MgCd₃S₄ in Cmmm, orthorhombic
functional: ML-r²SCANh
estimated band gap: 1.68 eV

Ga2V3O8 in Cmce
functional: ML-r²SCAN+rVV10
estimated band gap: 0.21 eV

Nb₅Ir₆Al in Immm, orthorhombic
functional: ML-DFT-r2SCAN
estimated band gap: 0.00 eV

Ca3LaTe4Pd3Au in P-6m2
functional: ML-DFT-r2SCAN
estimated band gap: 0.00 eV

Sr7SnGe8F48 in R3
functional: ML-DFT-r2SCAN
estimated band gap: 5.25 eV

ZrRhAl in Cmcm, orthorhombic
functional: ML-DFT-r2SCAN
estimated band gap: 0.00 eV

BaMnSiO₄ in P2₁2₁2₁, orthorhombic
functional: ML-DFT-r2SCAN
estimated band gap: 2.97 eV

AsNO₅ in P2₁/c, monoclinic
functional: ML-r²SCAN+U
estimated band gap: 2.92 eV

Cs₂CeSe₃ in Cmcm, orthorhombic
functional: ML-r²SCAN+rVV10
estimated band gap: 0.96 eV

Sc₃Ga₂Si₂Mo₃ in P3, trigonal
functional: ML-TASK
estimated band gap: 0.00 eV

C14H22O4 in P-1
functional: ML-r²SCAN+rVV10
estimated band gap: 4.04 eV

Sr₂NiF₆ in P-3, trigonal
functional: ML-r²SCAN+U+rVV10
estimated band gap: 5.26 eV